Task: estimate the ML-r2SCAN+rVV10 result for monoclinic TlCu(SO₄)(OH) (space group P2₁/m).
Answer: bulk modulus K 40.0 GPa

Q: What does ML-DFT (r2SCAN) give for TbSnIr6 (space group P4/mmm)?
A: The bulk modulus K is 254 GPa.

Task: estimate the ML-r2SCAN+rVV10 result for orthorhombic AcBiSc₁₄Te₁₄ (space group Cmcm).
Answer: bulk modulus K 67 GPa

Task: estimate the ML-DFT (r2SCAN) result for orthorhombic Y₆CuAu₅ (space group Cmmm).
Answer: bulk modulus K 91 GPa

Task: estimate the ML-DFT (r2SCAN) result for tetragonal LaPd₄Rh₂ (space group I4/mmm).
Answer: bulk modulus K 155 GPa

Q: What does ML-DFT (r2SCAN) give for triclinic Bi₂CuSbO₄(TeO₃)₂ (space group P-1)?
A: The bulk modulus K is 40.1 GPa.

Q: What does ML-DFT (r2SCAN) give for orthorhombic CoZn₂Ga (space group Pmmn)?
A: The bulk modulus K is 116 GPa.

Task: estimate the ML-DFT (r2SCAN) result for Ba2TiGe2O8 (space group P4bm).
Answer: bulk modulus K 76 GPa

Task: estimate the ML-DFT (r2SCAN) result for monoclinic PrIn₃(BO₃)₄ (space group C2/c).
Answer: bulk modulus K 158 GPa

Q: What does ML-DFT (r2SCAN) give for tetragonal Ce₄ThTi₄C₉ (space group I4/mmm)?
A: The bulk modulus K is 154 GPa.

Q: What does ML-DFT (r2SCAN) give for monoclinic TmCuSi₂Te₇Ir₄ (space group Cm)?
A: The bulk modulus K is 107 GPa.

Task: estimate the ML-DFT (r2SCAN) result for orthorhombic Rh₃Si₄ (space group Pnma).
Answer: bulk modulus K 195 GPa

Q: What does ML-DFT (r2SCAN) give for tetragonal LiCdAlP₂ (space group P-4m2)?
A: The bulk modulus K is 68 GPa.

Task: estimate the ML-DFT (PBEsol) result for rhombohedral Hf₃ThCo₂₅Pb (space group R-3m).
Answer: bulk modulus K 189 GPa

Task: estimate the ML-DFT (r2SCAN) result for Sc2Sn2O7 (space group Fd-3m).
Answer: bulk modulus K 200 GPa

Task: estimate the ML-DFT (r2SCAN) result for monoclinic YbMo₂NO₂ (space group P2₁/m).
Answer: bulk modulus K 202 GPa

Task: estimate the ML-DFT (r2SCAN) result for PdMg (space group Pm-3m).
Answer: bulk modulus K 113 GPa

Task: estimate the ML-DFT (r2SCAN) result for orthorhombic Mg₄Sc₄Al₃In₂Ga₃ (space group Cccm).
Answer: bulk modulus K 68 GPa

Task: estimate the ML-DFT (r2SCAN) result for orthorhombic CaBe₂Si₂O₇ (space group Pmn2₁).
Answer: bulk modulus K 106 GPa

Q: What does ML-DFT (r2SCAN) give for hexagonal La₁₀Th₁₅Co₉Ge₆ (space group P6₃)?
A: The bulk modulus K is 62 GPa.

Task: estimate the ML-DFT (r2SCAN) result for Ca2PtGa3 (space group P63/mmc).
Answer: bulk modulus K 80 GPa

Q: What does ML-r2SCAN+rVV10 give for orthorhombic Ti₁₃W₂O₃₂ (space group Fmmm)?
A: The bulk modulus K is 218 GPa.

Task: estimate the ML-DFT (r2SCAN) result for monoclinic Co₁₅Mg₁₂Al₂As₂ (space group C2/m).
Answer: bulk modulus K 98 GPa

Task: estimate the ML-DFT (r2SCAN) result for BaAuIn2Sb (space group I4mm).
Answer: bulk modulus K 50.1 GPa